Calculated results with some random noise added

Formula & System & Functional & Remark & Result \\
\hline
zinc-blende InP & silicon atom occupying an indium site beside a P_In substitution & approximate HSE06 & - & binding energy (positive if they attract) (Fermi level at the valence band's top) -0.54 eV \\
bulk 2H-WS2 & Cl on S's site next to Re on W's site & approximate HSE06 & the donor level of Re_W is probably too deep & binding energy of the neutral pair 0.63 eV \\